# Output of a DFT surrogate for possibly hypothetical materials (not calculations)

Calculations on Cr2RuIr2 [C2/m, #12] with ML-r²SCAN yield a shear modulus G of 147 GPa.
With ML-PBEsol + spin-orbit coupling, we obtain for ScPd2Bi [Fm-3m, #225] a bulk resistivity at room temperature of 47 uOhm cm.